Formula, Space group, System, Method, Remark, Result
Bi3Sr2(0 1 1), No. 71, -, ML-r2SCAN+rVV10, -, E_surf 0.53 J m⁻²
Al, Fm-3m, dilute Au solute, ML-DFT (r2SCAN), -, enthalpy of dissolution of the solute from its elemental form -0.47 eV
Rh(111) on a VB(101) substrate, -, -, ML-r2SCAN+rVV10, this method failed a lab check, work of separation W_sep 4.97 J m⁻²
Ga in Ag at 550 K, -, -, ML-DFT (r2SCAN), -, GB segregation free energy -0.19 eV